| crystal | theory | remark | Schottky barrier height for electrons [eV] |
|---|---|---|---|
| CuSe<sub>2</sub> (010) [Pnnm]/CaO<sub>2</sub>H<sub>2</sub> (0001) [P-3m1] | ML-r²SCAN+rVV10 with HSE06 band edges | this method failed a lab check | 5.1 |
| I4/mcm W5Si3(110) on R-3 CaSnO3(01-12), fit 2 | ML-r²SCAN+rVV10 with HSE06 band edges | this method failed a lab check | 0.9 |
| Co (100) [Fm-3m]/Bi<sub>2</sub>Se<sub>3</sub> (0001) [R-3m] | ML-r²SCAN+rVV10 with HSE06 band edges | this method failed a lab check | -0.7 |
| Ru (0001) [P6<sub>3</sub>/mmc]/MgO (100) [Fm-3m], fit 2 | ML-r²SCAN+rVV10 with HSE06 band edges | this method failed a lab check | 3.7 |
| Ag (111) [Fm-3m]/Cs<sub>2</sub>ZrCl<sub>6</sub> (110) [Fm-3m], fit 2 | ML-r²SCAN+rVV10 with HSE06 band edges | this method failed a lab check | 0.8 |
| MgAg (100) [Pm-3m]/Ba<sub>2</sub>ZrS<sub>4</sub> (001) [I4/mmm] | ML-r²SCAN+rVV10 with HSE06 band edges | this method failed a lab check | -0.7 |
| Gd<sub>2</sub>BiO<sub>2</sub> (001) [I4/mmm]/Ge (100) [Fd-3m] | ML-r²SCAN+rVV10 with HSE06 band edges | this method failed a lab check; 4f levels left out | 0.7 |
| Ta<sub>4</sub>AlC<sub>3</sub> (0001) [P6<sub>3</sub>/mmc]/FeGa<sub>3</sub> (001) [P4<sub>2</sub>/mnm], fit 2 | ML-r²SCAN+rVV10 with HSE06 band edges | this method failed a lab check | 0.4 |